{"compound": "WTl/SiO₂", "method": "ML-r2SCAN", "remark": "a learned potential made the glass; this method failed a lab check", "eWF [eV]": 3.84}
{"compound": "crystalline HfC on amorphous HfSiO4 with 2 O/nm² between them", "method": "ML-r2SCAN", "remark": "a learned potential made the glass; this method failed a lab check", "eWF [eV]": 5.67}
{"compound": "BiAu on amorphous HfO2", "method": "ML-r2SCAN", "remark": "a learned potential made the glass; this method failed a lab check", "eWF [eV]": 4.35}
{"compound": "Y₃Hf/Al₂O₃", "method": "ML-r2SCAN", "remark": "a learned potential made the glass; this method failed a lab check", "eWF [eV]": 3.41}